Predictions of a model fitted to DFT (not calculations).

Crystal; Space group; Method; Result
K3Ni3ZnO8; C2, #5; ML-r²SCAN+U shifted to the HSE06 gap; direct absorption onset at α = 1 μm⁻¹ 2.5 eV
Ba2BrClF2; P4mm; ML-r2SCAN meta-GGA; highest lattice vibrational frequency 327 cm-1